Output of a DFT surrogate for possibly hypothetical materials.

| compound | space group | theory | estimated E_g [eV] |
|---|---|---|---|
| monoclinic RbKBa5Nb8O26 | P2/m | ML-r2SCAN+U | 2.1 |